Estimates from a network trained on simulations for real and hypothetical materials (not simulated directly).

According to ML-DFT-r2SCAN, UIr3 (P63/mmc) has a shear elastic modulus of 113 GPa. At the ML-r²SCAN+rVV10 level, S3Se2Sr3Ti (P-1) (at 300 K) shows a lattice thermal conductivity κ_pure of isotopically pure material of 1.43 W m-1 K-1. According to ML-r²SCAN+rVV10, amorphous P75Fe17Ti8 oxide (remark: a learned potential made the glass) has a density of 2.92 g/cm³. At the ML-DFT-r2SCAN level, tin in aluminum at 700 K shows a free energy change per solute atom on segregation from the bulk to grain boundaries of -0.66 eV. According to ML-r²SCAN and r²SCAN+rVV10, HgSb2Ti (I-42d) has a high-frequency relative permittivity of 21.0. According to ML-DFT-r2SCAN, amorphous Si0.58Al0.42O0.895N0.597 (remark: a learned potential made the glass) has a formation energy of -2.17 eV atom⁻¹. At the ML-r²SCAN+rVV10 with HSE06 band edges level, a film of hexagonal Co(0001) on cubic InP(110) (remark: this method failed a lab check) shows a Schottky barrier to the conduction band of 0.14 eV. At the ML-DFT-HSE06 level, a Tm-on-Cu substitution in Cu3NbS4 (P-43m) (remark: further charges may be stable; 4f levels left out) shows an E(0/−) - E_VBM of 2.43 eV. According to ML-DFT-r2SCAN, amorphous Ge58S3Al39 (remark: a learned potential made the glass) has a dielectric constant κ (static) of 17.2. At the ML-r²SCAN with HSE06 band edges level, the As self-interstitial in AsO8ScSe2 (P21/c) (remark: further charges may be stable) shows an E(0/−) - E_VBM of 3.29 eV. At the ML-r²SCAN+U level, a Ni2O7P2(010) slab (C2/m) (from the bulk band edges) shows an IP of 7.19 eV. According to ML-r²SCAN+rVV10 with HSE06 band edges, orthorhombic Ag3PS4(010) on top of trigonal SiO2(10-11), fit 2 has a band offset VBM(Ag3PS4) − VBM(SiO2) of 3.44 eV. At the ML-DFT-r2SCAN level, a single selenium impurity atom in fcc Au shows an enthalpy of solution from the pure element of 1.04 eV. At the ML-r²SCAN+rVV10 level, amorphous 64.9Al2O3·24.6HfO2·10.5Ta2O5 (remark: a learned potential made the glass) shows a formation energy of -3.27 eV atom⁻¹. At the ML-r²SCAN+rVV10 with HSE06 band edges level, Fm-3m SrCl2(111) on P-3m1 BaMg2P2(10-11) shows a band offset VBM(SrCl2) − VBM(BaMg2P2) of -3.87 eV. At the ML-DFT-r2SCAN level, the (01-15) surface of Tb4TlO3 (R-3m) shows a workfunction of 3.00 eV.